Surrogate-model predictions

Compound; Functional; Work of separation [J m⁻²]
tetragonal LuVO₄(100)/wurtz-stannite Cu₂ZnSiS₄(010); ML-estimated r2SCAN+rVV10; 0.8